Within ML-r2SCAN, amorphous indium tin oxide (Sn/(In+Sn) = 0.43) (remark: a learned potential made the glass) is found to have a static relative permittivity of 16.

amorphous Co46Sn28Y26 oxide was studied in ML-r2SCAN (remark: a learned potential made the glass), where its static relative permittivity equals 16.